Rough figures, taken from calculations and perturbed at random

approximate DFT-HSE06 gives As on C's site next to interstitial C in C in Fd-3m a complex binding energy ((As_C-Cᵢ)⁺ formed from As_C⁺ + Cᵢ⁰, positive if bound) of 0.76 eV.
approximate DFT-HSE06 gives the (Ti_Hf–Y_Zr) defect complex in ordered Hf₀.₅Zr₀.₅O₂ in Pc, #7 (an ordered alloy) (remark: the host may rearrange around Ti_Hf–Y_Zr(+1)) a complex binding energy ((Ti_Hf-Y_Zr)⁺ formed from Ti_Hf⁺ + Y_Zr⁰, positive if bound) of 0.51 eV.
approximate DFT-HSE06 gives the (Hf_Al–Va_Al) defect complex in α-Al₂O₃ (remark: v_Al can rearrange into a lower defect) a complex binding energy (neutral defects, positive if bound) of 6.2 eV.
approximate DFT-HSE06 gives the (Zn_Ga–Va_Sb) defect complex in zinc-blende GaSb in F-43m, #216 (remark: the host may rearrange around Zn_Ga–v_Sb(-2); v_Sb(-1) can rearrange into a lower defect; v_Sb can rearrange into a lower defect) a complex binding energy ((Zn_Ga-Va_Sb)²⁻ formed from Zn_Ga⁻ + Va_Sb⁻, positive if bound) of 0.69 eV.
approximate DFT-HSE06 gives the (F_C–P_C) defect complex in 4H-SiC a complex binding energy (neutral defects, positive if bound) of 1.71 eV.
approximate DFT-HSE06 gives the (Al_Ge–Sb_Ge) defect complex in rutile GeO₂ in P4₂/mnm, #136 a complex binding energy (neutral defects, positive if bound) of 4.14 eV.
approximate DFT-HSE06 predicts that the (C_Ga–S_N) defect complex in wurtzite GaN (remark: the host may rearrange around C_Ga–S_N(0)) has a complex binding energy (neutral defects, positive if bound) of 1.37 eV.
approximate DFT-HSE06 gives the (O_F–Fᵢ) defect complex in α-CaF₂ (remark: O_F–F_i(-2) is lower with its parts further apart) a complex binding energy ((O_F-Fᵢ)²⁻ formed from O_F⁻ + Fᵢ⁻, positive if bound) of -0.41 eV.
approximate DFT-HSE06 predicts that the (Hf_Y–Oᵢ) defect complex in cubic Y₂O₃ in Ia-3, #206 has a complex binding energy ((Hf_Y-Oᵢ)²⁻ formed from Hf_Y⁰ + Oᵢ²⁻, positive if bound) of 0.02 eV.
approximate DFT-HSE06 predicts that the (Zn_Ga–Hᵢ) defect complex in InGaZnO₄ in P2/m, #10 (an ordered alloy) has a complex binding energy (Fermi level at the valence band maximum, positive if bound) of 0.01 eV.
approximate DFT-HSE06 predicts that N on O's site next to N on O's site in monoclinic HfO2 in P21/c has a complex binding energy ((N_O-N_O)⁴⁺ formed from N_O²⁺ + N_O²⁺, positive if bound) of 3.45 eV.
approximate DFT-HSE06 gives the (N_B–Va_B) defect complex in h-BN in P6₃/mmc, #194 (remark: v_B can rearrange into a lower defect) a complex binding energy ((N_B-Va_B)²⁻ formed from N_B⁰ + Va_B²⁻, positive if bound) of 0.92 eV.
approximate DFT-HSE06 predicts that the (Va_Zn–Va_Zn) defect complex in zincite (ZnO) (remark: the host may rearrange around v_Zn–v_Zn(0)) has a complex binding energy (neutral defects, positive if bound) of 2.06 eV.
approximate DFT-HSE06 predicts that the (Hf_Al–Sc_Al) defect complex in wurtzite AlN in P6₃mc, #186 has a complex binding energy ((Hf_Al-Sc_Al)⁰ formed from Hf_Al⁰ + Sc_Al⁰, positive if bound) of 0.62 eV.
approximate DFT-HSE06 predicts that C on S's site next to C on S's site in 2H-MoS2 in P63/mmc has a complex binding energy ((C_S-C_S)²⁻ formed from C_S⁻ + C_S⁻, positive if bound) of 0.46 eV.
approximate DFT-HSE06 gives the (Cl_O–Y_Zr) defect complex in monoclinic ZrO₂ (remark: the host may rearrange around Cl_O–Y_Zr(+2); the host may rearrange around Cl_O(+3)) a complex binding energy ((Cl_O-Y_Zr)²⁺ formed from Cl_O³⁺ + Y_Zr⁻, positive if bound) of 0.8 eV.